formula & symmetry & functional & CBM effective mass [m₀] \\
\hline
monoclinic BrCl$_4$InPb & C2/m & ML-r2SCAN+rVV10 & 0.87 \\